Machine-learning estimates, not calculations

- hexagonal Co (0001)/Cu (100) interface: surrogate r²SCAN+rVV10 work of separation 3.55 J/m²
- Ni₃C (011̄2)/PbCl₂ (001) interface: surrogate r²SCAN+rVV10 (remark: this method failed a lab check: work of separation) work of separation 1.32 J/m²
- TiO (201̄)/NiTe₂ (0001) interface: surrogate r²SCAN+rVV10 work of separation 1.61 J/m²
- Sb (0001)/BaAgSb (0001) interface: surrogate r²SCAN+rVV10 (remark: this method failed a lab check: work of separation) work of separation 0.4 J/m²
- Sr₃SnO (100)/AlN (112̄0) interface: surrogate r²SCAN+rVV10 (remark: this method failed a lab check: work of separation) work of separation 2.21 J/m²
- P6322 Ni3N(0001) on P42/mnm SnO2(101): surrogate r²SCAN+rVV10 (remark: this method failed a lab check: work of separation) work of separation 2.45 J/m²
- Ti (0001)/SiC (110) (zinc blende type): surrogate r²SCAN+rVV10 (remark: this method failed its lab check) work of separation 4.68 J/m²
- NbRh₃ (100)/WSi₂ (110) interface: surrogate r²SCAN+rVV10 work of separation 5.03 J/m²
- trigonal Si₃N₄ (101̄0)/YScO₃ (100) interface: surrogate r²SCAN+rVV10 work of separation 3.04 J/m²
- Fd-3m LiZn(111) on P63/mmc La(0001): surrogate r²SCAN+rVV10 work of separation 1.47 J/m²
- InGaO₃ (0001)/orthorhombic SrZrO₃ (001) interface: surrogate r²SCAN+rVV10 work of separation 1.8 J/m²
- NiAl (111)/RuGe (100) interface: surrogate r²SCAN+rVV10 (remark: this method failed a lab check: work of separation) work of separation 3.65 J/m²
- AuSn₄ (110)/AuSn (101̄1) interface: surrogate r²SCAN+rVV10 work of separation 1.2 J/m²
- Pt₂Si (100)/TiAl₃ (001) interface: surrogate r²SCAN+rVV10 work of separation 3.72 J/m²
- GdScO₃ (100)/GdGaO₃ (100) interface: surrogate r²SCAN+rVV10 work of separation 3.21 J/m²
- YRh₂ (110)/Ag (111) interface: surrogate r²SCAN+rVV10 work of separation 2.47 J/m²